Estimated by a model fitted to DFT

| Crystal | System | Method | Remark | E(+2/0) − E_VBM [eV] |
|---|---|---|---|---|
| 3C-SiC | Ge at a C site next to a vacancy on the C site | estimated HSE06 | shallow levels aren't counted | 1.62 |